* amorphous SiSbSe (atomic ratio Si:Sb:Se = 4:29:67): ML-r2SCAN+D3 (remark: a learned potential made the glass) energy of formation -0.16 eV/atom
* amorphous Si–Ti–O (23 at.% Si, 10.3 at.% Ti and 66.7 at.% O): ML-r2SCAN (remark: a learned potential made the glass) energy of formation -2.94 eV/atom